# Estimates from a network trained on simulations (not simulated directly)

the CeCoSi (112) surface [Pnma] was studied in ML-r²SCAN, where its E_vac − EF equals 3.2 eV.

Within ML-HSE06, BaSr₄Zr₃Se₂O₁₅ [C2] is found to have a predicted band gap Eg of 4.0 eV.

the Lu₂GaBi₃O₉ (001) surface [P1] was studied in ML-r²SCAN, where its ionization potential (IP) equals 5.1 eV.

Within ML-r²SCAN, the Ti₃O₂ (101̄0) surface [R3̄c] is found to have an E_vac − EF of 3.2 eV.

a-Sn19.9Zr10.1Zn4.9O65 was studied in ML-r2SCAN with HSE06's shift (remark: a learned potential made the glass; this method failed a lab check), where its predicted Tauc gap energy ET equals 3.2 eV.

Within ML-r²SCAN, YbIrSi₃ [I4mm] is found to have a shear modulus μ of 57 GPa.

Within ML-r2SCAN+rVV10, the (010) surface of NaErBr4 [P2/c] (from the bulk band edges) (remark: 4f levels left out) is found to have an ionization potential (IP) of 7.4 eV.

Within ML-HSE06, Fe₂V₂O₇ [P1̄] is found to have a clamped-ion dielectric permittivity ε(∞) of 5.3.

ZrMoO4 [C2/m] was studied in ML-r²SCAN, where its intraband plasma frequency equals 1.0 eV.

Ca4Hf2SnTe5Pd8 [Pm] was studied in ML-r²SCAN, where its incompressibility equals 78 GPa.

Within ML-r²SCAN, MgGaOSCl [I222] is found to have a mh* of 2.1 m_e.

Within ML-r2SCAN+rVV10, P4/mmm CoPt(001) on a Fd3̄m Si(110) substrate, lattice match 4 (remark: this method failed a lab check) is found to have a work per unit area to separate the interface into two free surfaces of 4.2 J m-2.

The Zn vacancy in ZnIn₂Se₂S₂ [P1] was studied in ML-DD-RSH-CAM (remark: further charges may be stable), where its acceptor level (-1/0) above Ev equals 1.2 eV.

Within ML-r²SCAN, BaAgScF₆ [P3̄1c] is found to have a r2SCAN electronic dielectric constant of 2.3.

Within ML-r²SCAN, a dilute O impurity in body-centered cubic Ta is found to have an enthalpy of solution from the pure element of -2.4 eV.

Within ML-HSE06, amorphous As65Al35 oxynitride with 26% N (remark: a learned potential made the glass) is found to have a predicted bandgap with tail states of 3.6 eV.

Within ML-r2SCAN with HSE06 band edges, Br on O's site in LiAg3Ti2O6 [C2/m] (in the growth that favours it most) (remark: further charges may be stable) is found to have an energy of defect formation with the Fermi level at the gap centre of 2.6 eV.

Within ML-r2SCAN+rVV10 with HSE06 band edges, Ccce AuSn4(110) on F-43m SiGe(110) (remark: this method failed a lab check) is found to have an n-type SBH of 0.9 eV.

Within ML-DD-RSH-CAM, the F vacancy in RbSbClF₃ [P1̄] (remark: further charges may be stable) is found to have a donor level (0/+1) above Ev of 4.3 eV.

Ba3SrAl2Ga6Sn3 [R3m] was studied in ML-HSE06, where its predicted band gap Eg equals 0.0 eV.

BiGa₂RuO₈ [Cmmm] was studied in ML-HSE06, where its predicted band gap Eg equals 1.7 eV.

Ti₈AlGe₂ [C2/m] was studied in ML-r²SCAN, where its incompressibility equals 119 GPa.

Within ML-r2SCAN+rVV10, Te-Sb-Sn glass (34 at.% Sb and 5 at.% Sn, balance Te) (remark: a learned potential made the glass) is found to have an energy of formation ΔEf of 0.0 eV/atom.

the TiSe₅ (010) surface [Cmcm] was studied in ML-r2SCAN+rVV10, where its γ_surf equals 0.1 J m-2.

Within ML-r2SCAN+U and HSE06, SrLaFeTaO₆ [Pc] is found to have a static dielectric constant κ of 25.

Se-P-Si glass (28 at.% P and 12 at.% Si, balance Se) was studied in an ML model of a learned potential, where its ρ equals 3.4 g/cm^3.

Within ML-GGA-PBEsol, LuNiIn [P6̄2m] is found to have a room-temperature resistivity of 35 μΩ·cm.

Within ML-r2SCAN+rVV10 with HSE06 band edges, Pm-3n Mo3Ga(110) on P63/mmc SrAgP(10-10) (remark: this method failed a lab check) is found to have an n-type SBH of 0.9 eV.

F-43m SiC(110) on F-43m GaAs(110), fit 3 was studied in ML-r2SCAN+rVV10 (remark: this method failed a lab check), where its work per unit area to separate the interface into two free surfaces equals 1.9 J m-2.

Within ML-r2SCAN with hybrid band edges, amorphous Zn0.6Hf0.4O1.4 on 4H-SiC (remark: a learned potential made the glass; this method failed a lab check) is found to have a ΔEc (insulator relative to the semiconductor) of -0.5 eV.

The (103) surface of CaAl2Ge2 [I4/mmm] was studied in ML-r²SCAN, where its γ_surf equals 0.5 J m-2.

The (103) surface of Ni2CuGa [P4/mmm] was studied in ML-r²SCAN, where its γ_surf equals 2.0 J m-2.